Predictions of a model fitted to DFT.

Q: What does ML-DFT-PBEsol give for Ho₂Sc₂S₅ in #12?
A: The rigidity modulus is 50 GPa.